{"compound": "Hf3Al on amorphous SiO2", "method": "ML-DFT-r2SCAN", "remark": "a learned potential made the glass; this method failed a lab check", "effective work function [eV]": 3.82}